Estimated by a model fitted to DFT

CaO(110)/CuPd(110) interface / ML-r2SCAN+rVV10 (remark: this method failed a lab check: a work of adhesion's change between two substrates) / work of separation 1.67 J m⁻²
cubic RuSi(110) covered by cubic BaS(100) / ML-r2SCAN+rVV10 / work of separation 0.92 J m⁻²
Fm-3m CsH(110) on I4mm BaSrTi2O6(100) [perovskite (110)] / ML-r2SCAN+rVV10 / work of separation 0.89 J m⁻²
cubic Nb3Sn(100) covered by tetragonal MoSi2(110) / ML-r2SCAN+rVV10 / work of separation 3.49 J m⁻²
Fm-3m Cs2PtCl6(100) on Fm-3m Cs2PbCl6(100) / ML-r2SCAN+rVV10 / work of separation 0.48 J m⁻²
monoclinic PbTi3O7(001) covered by tetragonal Dy2O2Te(101) / ML-r2SCAN+rVV10 / work of separation 1.87 J m⁻²
hexagonal LaSeF(0001) covered by rhombohedral Sb(0001) / ML-r2SCAN+rVV10 (remark: this method failed a lab check: work of separation) / work of separation 0.41 J m⁻²
hexagonal VB2(10-12) covered by cubic ScPd3(100) / ML-r2SCAN+rVV10 / work of separation 3.81 J m⁻²